Approximate values: calculated results with some random noise added.

In approximate r2SCAN meta-GGA, the energy of segregation from the germanium interior to the interface associated with Si0.5Ge0.5 on Ge(001) with a substitutional Zn impurity (Ge or Si site) at the interface (1.55×10¹⁴ per cm²) (remark: the alloy is an ordered stand-in) is 0.07 eV.
In approximate r2SCAN+rVV10 with HSE06 band edges, the Φ_Bp associated with monolayer MoTe2 on MoSi2(110) (remark: this method failed a lab check: a barrier's change between two contacts, against spectra) is about 0.70 eV.
At the approximate r2SCAN meta-GGA level, the metastable (2-/-) double acceptor level above the valence band for F on O's site next to N on O's site in hexagonal La2O3 (P-3m1) is 4.04 eV.
Estimated pair binding energy (isolated defects minus complex) for neutral pair from neutral constituents for a Mg atom occupying a Zr lattice site complexed with a Hf atom occupying a Zr lattice site in monoclinic ZrO2 (approximate HSE06 hybrid DFT): -0.2 eV.
The approximate r2SCAN meta-GGA number for the energy of segregation from the germanium interior to the interface of interstitial lithium at the interface of germanium grown on (110)-oriented silicon (0.8×10¹⁴ per cm²) is about 0.08 eV.
For the CBO (second layer − the first layer) for the GaAs1−xPx (x = 0.625)/AlP interface on Al0.5625Ga0.4375As(110), the approximate HSE06 with spin–orbit coupling value is -0.23 eV.
The predicted pair binding energy (isolated defects minus complex) for neutral pair from neutral constituents for Mg on Hf's site next to Sr on Hf's site in monoclinic HfO2 (P21/c) (remark: the host may rearrange around Mg_Hf–Sr_Hf(0); the host may rearrange around Sr_Hf(0)), using approximate HSE06 hybrid DFT, is 1.13 eV.
We consider V_As-mediated S_As diffusion in AlAs (F-43m, zinc-blende, charge state +2) (remark: The guest and the vacancy have formal charges of one sign, so they may repel, and be kept together only by the definition), for which the approximate HSE06 hybrid DFT energy at the top of the highest solute-atom jump is 1.61 eV.
Next is O_i at the Si0.75Ge0.25/Si(001) heterointerface (1.69×10¹⁴ per cm²) (remark: the alloy is an ordered stand-in; a nearly equal site gives another shift), where approximate HSE06 hybrid DFT puts the energy of segregation from the silicon interior to the interface at about -0.1 eV.
For a system consisting of TaIr3(100) [Pm-3m]/TiO2(112) [I4_1/amd] (remark: this method failed a lab check: a barrier's change between two metals on one substrate), the approximate r2SCAN+rVV10 with HSE06 band edges Φ_Bn is 0.62 eV.
The VBO (film − the substrate) for P63mc MgTe(10-10) on F-43m BP(110), according to approximate r2SCAN+rVV10 with HSE06 band edges, is 0.02 eV.
Approximate r2SCAN meta-GGA puts the energy of segregation from the germanium interior to the interface for As in place of Ge or Si at the interface of Si0.5Ge0.5 on Ge(001) (0.78×10¹⁴ per cm²) (remark: the alloy is an ordered stand-in) at about -0.03 eV.
